# Neural-network predictions for real and hypothetical materials

Crystal & Functional & Remark & Result \\
\hline
a-La2O3-SiO2 (31.9 mol% SiO2, balance La2O3) & ML-r²SCAN & a learned potential made the glass & formation energy E_f -3.5 eV/atom \\
a-Mo42B33Si13W12 & ML-r²SCAN & a learned potential made the glass & gravimetric density 9.4 g/cm3 \\